Predictions of a model fitted to DFT for real and hypothetical materials (not first-principles results)

Compound, Theory, Remark, Result
"trigonal SiO₂(101̄1) with a trigonal MgO₂H₂(0001) overlayer, coincidence cell 2", ML-r2SCAN+rVV10 with HSE06 band edges, -, valence band lineup (film measured from the substrate) 1.9 eV
non-crystalline 53.6La₂O₃-28.2Bi₂O₃-18.2HfO₂ (mol%), ML-r2SCAN+rVV10, a learned potential made the glass, formation energy per atom -3.0 eV per atom